Rough figures, taken from calculations and perturbed at random

At the approximate r2SCAN level, Cu interstitial with charge +1 in ZrO2 (space group P21/c) (monoclinic) shows a diffusion barrier (within the (1 0 0) plane) of 1.35 eV.

At the approximate r2SCAN level, Be(i) in charge state +2 in BN (space group P63/mmc) (hexagonal) shows a migration energy (within the (0 0 1) plane) of 0.7 eV.

At the approximate r2SCAN level, Br migration by the interstitial mechanism in Si3N4 (space group P63/m) (β-phase, charge +1) shows an activation energy for migration (along [0 0 1]) of 0.68 eV.

At the approximate r2SCAN level, interstitially diffusing Ge in the +2 charge state in 4H-SiC shows an energy barrier for diffusion (excluding formation) (within the (0 0 1) plane) of 1.92 eV.